Output of a DFT surrogate for known or invented materials (not simulated directly):

crystal, symmetry, system, theory, remark, result
Ni₂PbSe₃(112̄) surface, "Cc, #9", -, ML-r2SCAN+rVV10, -, specific surface energy 0.5 J/m2
bismuth selenide bromide, "Pnma, #62", -, ML-r2SCAN+rVV10, -, hole eff. mass 1.3 mₑ
RbGaI3, P21/c, -, ML-r2SCAN meta-GGA, -, ε_∞ 3.7
Mn6Fe5Co18, P4/mmm, -, ML-HSE06 hybrid DFT, -, predicted band gap 0.0 eV
a-Ti₁₀Te₇₂S₁₈ (at.%), -, -, ML-r2SCAN+rVV10, a learned potential made the glass, modulus of elasticity 21 GPa
Hf₂Si in contact with InGaAs₂(001), -, -, ML-r2SCAN with HSE06 band edges, this method failed a lab check, electron barrier height -0.1 eV
α-BaZn₂P₂(010) surface, -, -, an ML model of the study of adsorption in HSE06+D4 (starting from r2SCAN's structures), -, adsorption energy of hydrogen from HSE06 with the D4 dispersion correction -0.1 eV
Cr(BF₄)₂, "C2/c, #15", -, ML-r2SCAN+U, -, modulus of rigidity 7 GPa
Nb2Ru3In, P4/mmm, -, ML-r2SCAN meta-GGA, -, predicted band gap 0.0 eV
amorphous Al57Hf17Si16Ti10 oxide, -, -, ML-r2SCAN+rVV10, a learned potential made the glass, modulus of elasticity 134 GPa
InAs0.3125P0.6875/CdSe on GaSb(001), -, -, ML-HSE06 + spin-orbit coupling, this method failed a lab check, conduction band offset ΔE_c (positive if lower in InAs₀.₃₁₂₅P₀.₆₈₇₅) 0.0 eV
Bi, C2/m, dilute Ta solute, ML-r2SCAN+rVV10, -, dissolution energy from the elemental solute 2.6 eV
ScAl₃N₄, "Cm, #8", C_{N}, ML-HSE06 hybrid DFT, further charges may be stable, ε(0/+) − E_v 0.9 eV
Sb₅PO₁₀, "Pc, #7", -, ML-r2SCAN meta-GGA, -, high-frequency dielectric constant ε_∞ (r2SCAN) 4.2
Ca₃ZnFe₂Si₂C₄, "P4/nmm, #129", -, ML-r2SCAN meta-GGA, -, modulus of rigidity 56 GPa
Sr₃AsN, "Pnma, #62", -, ML-HSE06 hybrid DFT, -, ε_∞ 6.8